Rough figures, taken from calculations and perturbed at random

At the approximate hybrid DFT (HSE06) level, W replacing Hf paired with Ba replacing Hf in monoclinic hafnium(IV) oxide (No. 14) (remark: the host may rearrange around Ba_Hf(0)) shows an E_b for neutral defects (isolated defects minus complex) of 4.11 eV.

At the approximate hybrid DFT (HSE06) level, N replacing O paired with N replacing O in sapphire (aluminum(III) oxide) shows an E_b for (N_O–N_O)²⁺ from N_O⁺ + N_O⁺ (isolated defects minus complex) of 3 eV.